Surrogate-model predictions

With ML-estimated HSE06, we obtain for a nearest-neighbor Y_Zr–Re_Hf pair in HZO (HfZrO4) [Pc] (alloy with ordered site occupancy) (remark: shallow levels aren't counted) a transition level (-4/-3) above E_v of 5.21 eV. Calculations on Fe on Al's site next to Si on Al's site in θ-Al2O3 [C2/m] with ML-predicted HSE06 (remark: shallow levels aren't counted) yield a double donor level (+1/+2) above E_v of 0.31 eV.